Learned estimates of DFT results for materials that may not exist (not first-principles results).

According to ML-r²SCAN, Al and B on each other's sites in orthorhombic Mn2AlSi3B24 (#31) (charge: 0) has an energy to exchange two nearby atoms of 2.17 eV.